SrCaN (space group #160) was studied in ML-r2SCAN+rVV10, where its ε2 at 633 nm equals 2.4.